Machine-learning estimates, not calculations

rhombohedral RbLaSe$_2$(0001)/orthorhombic GaO$_2$H(100) | ML-r2SCAN+rVV10 | work of separation 0.23 J/m²
tetragonal Hf$_2$Si(101)/tetragonal Sr$_4$P$_2$O(110) | ML-r2SCAN+rVV10 (remark: this method failed a lab check: work of separation) | work of separation 1.16 J/m²
P-3m1 Rb2PtC2(10-10) on P21/m HfSe3(001) | ML-r2SCAN+rVV10 | work of separation 0.37 J/m²
orthorhombic CoGe$_2$(201)/hexagonal ZnO(11$\bar{2}$0) | ML-r2SCAN+rVV10 (remark: this method failed a lab check: work of separation) | work of separation 1.21 J/m²
cubic ZrRh$_3$(111)/hexagonal HfB$_2$(0001) | ML-r2SCAN+rVV10 | work of separation 5.58 J/m²
Ca(111)/TaN-terminated tungsten carbide-structured TaN(10$\bar{1}$1) | ML-r2SCAN+rVV10 (remark: this method has passed no lab check, and failed one on pairs that react) | work of separation 2.67 J/m²
tetragonal YSi$_2$(103)/tetragonal HgCdTe$_2$(100) [zincblende (110)] | ML-r2SCAN+rVV10 (remark: this method failed a lab check: work of separation) | work of separation 0.64 J/m²
monoclinic HfSe$_3$(10$\bar{1}$)/cubic InP(110) | ML-r2SCAN+rVV10 | work of separation 0.59 J/m²
bcc Mo(111)/tetragonal VNi$_3$(101) | ML-r2SCAN+rVV10 | work of separation 5.74 J/m²
orthorhombic TiP$_2$S$_6$(110)/rhombohedral MgCN$_2$(01$\bar{1}$2) | ML-r2SCAN+rVV10 | work of separation 0.3 J/m²
Fm-3m NaF(100) on Pna21 MgSiN2(010) | ML-r2SCAN+rVV10 | work of separation 0.6 J/m²
fcc Rh(110)/orthorhombic YSi(001) | ML-r2SCAN+rVV10 | work of separation 4.25 J/m²